Estimates, from a fitted model

For each compound: ML-estimated a-axis lattice constant [Å]; ML-estimated Debye temperature Θ_D [K]; ML-estimated thermal conductivity [W m⁻¹ K⁻¹]; ML-estimated bulk modulus [gigapascals]
Gd2InSi2 (P4/mbm) = 6.98, 270, 13.0, 76
La2CuSn12 (P4/nbm, No. 125) = 7.69, 209, 12.9, 55
AgFeW2O8 (P-3c1, No. 165) = 5.865, 339, 1.92, 127
Ti0.02V0.98Pd3 (I4/mmm, No. 139) = 3.933, 335, 28.7, 182
Ti6Pb23 (Fm-3m, No. 225) = 7.86, 120, 8.4, 51
Li0.86Re2.37Ge1.63 (I4/mcm, No. 140) = 5.832, 321, 12.1, 180
Gd0.39Y0.61VO4 (I4_1/amd, No. 141) = 7.18, 429, 7.4, 127
Ba2F2Fe2OTe2 (I4/mmm, No. 139) = 4.237, 217, 1.80, 53
Sn0.99Si0.01S2 (P3_221, No. 154) = 4.013, 213, 3.18, 26.2
Na2CdO2 (I4/mmm, No. 139) = 3.519, 378, 4.56, 65
PtAlPd (F-43m, No. 216) = 6.269, 289, 27.1, 204
KBaSb (P-62m) = 9.01, 175, 1.02, 23.6
CeB2Pt2C (I4/mmm, No. 139) = 3.834, 351, 14.9, 201
SmBi1.84Sb0.16BrO4 (P4/mmm, No. 123) = 3.915, 270, 1.40, 73
Rb3PtF7 (P4/mbm, No. 127) = 7.49, 211, 0.89, 28.6
YRhZn (P-62m, No. 189) = 6.94, 251, 18.4, 102
YbBi (Fm-3m) = 6.41, 145, 7.2, 56
HfZrC (P4/nmm, No. 129) = 3.277, 339, 24.1, 152
MnCo1.66Fe0.34O4 (Fd-3m, No. 227) = 8.33, 493, 4.45, 180
CaSb3 (Pm-3m, No. 221) = 4.957, 193, 12.4, 39.5
Rb2Cd3Al2F14 (I2_13, No. 199) = 9.08, 307, 1.52, 52
MgPtAuO (Fm-3m, No. 225) = 3.903, 232, 47.9, 166
NdTlGe (I4_1md, No. 109) = 4.620, 218, 2.42, 65
Ba4Si6Pb6Br2O21 (P6_3/m, No. 176) = 9.50, 279, 1.13, 58
Ni2VSb (Fm-3m, No. 225) = 5.844, 238, 12.1, 150
TlSnBiTe5PbAg (Fm-3m, No. 225) = 6.40, 149, 0.372, 37.0
Cu3Sb4(OF)6 (I-43m, No. 217) = 8.99, 296, 1.50, 61
SrNdMnO4 (I4/mmm, No. 139) = 3.872, 432, 4.64, 134
Rb1.54Co1.1Ti6.9O16 (I4/m, No. 87) = 9.85, 516, 1.94, 136
Lu2Zn2GeO7 (P-42_1m, No. 113) = 7.37, 404, 3.33, 151
Mg2TaIn (Pm-3n, No. 223) = 5.333, 279, 31.3, 77
Ti3Cu3Rh4 (I-43d, No. 220) = 5.071, 368, 17.5, 185